formula & symmetry & functional & predicted band gap [eV] \\
\hline
Zr2IrSi & P21/m & ML-DFT-r2SCAN & 0.00 \\
SrNi$_2$O$_4$ & P4/mmm, no. 123 & ML-r²SCAN+rVV10 & 0.30 \\
Rh$_3$HfC$_2$ & P$\bar{3}$m1, no. 164 & ML-DFT (LDA) & 0.00 \\
Ti$_3$AlSc$_2$ & P6$_3$/mmc, no. 194 & ML-DFT-r2SCAN & 0.00 \\
SiSF$_5$ & P$\bar{1}$, no. 2 & ML-r²SCAN+rVV10 & 3.62 \\
KCa9Cu9P9 & R3m & ML-r²SCAN+rVV10 & 0.00 \\
LiBiMo2 & Fm-3m & ML-DFT-r2SCAN & 0.00 \\
RbS$_4$ & I4/mmm, no. 139 & ML-DFT-r2SCAN & 1.46 \\
Pt$_2$ZrSe$_4$ & P2$_1$/m, no. 11 & ML-r²SCAN+rVV10 & 0.00 \\
CoH$_2$As$_3$O$_{10}$ & P2$_1$/c, no. 14 & ML-r²SCAN+U & 2.75 \\
ordered Cd$_{0.5}$Mg$_{0.5}$S$_2$C$_2$N$_2$ & I$\bar{4}$, no. 82 & ML-DFT-r2SCAN & 4.05 \\
CuZn$_3$Zr$_4$N$_8$ & Cm, no. 8 & ML-DFT-r2SCAN & 0.03 \\
Au$_2$NbVS$_4$ & P$\bar{6}$m2, no. 187 & ML-DFT-r2SCAN & 0.00 \\
CsK$_2$Y$_2$SbTe$_3$S$_4$ & I$\bar{4}$2m, no. 121 & ML-DFT-r2SCAN & 0.81 \\
Li$_6$WO$_6$ & R$\bar{3}$, no. 148 & ML-DFT-PBEsol & 3.44 \\
ScNbSnC & P$\bar{6}$m2, no. 187 & ML-DFT-r2SCAN & 0.00 \\
Cs$_2$KIrO$_6$ & Fm$\bar{3}$m, no. 225 & ML-DFT-r2SCAN & 0.56 \\
CsMnAgCl5 & P1 & ML-r²SCAN+U+rVV10 & 0.24 \\
BaInAsO & P2$_1$/c, no. 14 & ML-r²SCAN+rVV10 & 1.32 \\
BaSnSb$_2$S$_6$ & P2$_1$/c, no. 14 & ML-r²SCAN+D4 & 1.36 \\
Ni5CoSe12 & I41/amd & ML-r²SCAN+rVV10 & 0.00 \\
TaMoSi & P$\bar{6}$2m, no. 189 & ML-DFT-r2SCAN & 0.00 \\
SiB$_6$As & P$\bar{1}$, no. 2 & ML-DFT-r2SCAN & 2.27 \\
LiPd$_7$ & Fm$\bar{3}$m, no. 225 & ML-DFT-r2SCAN & 0.00 \\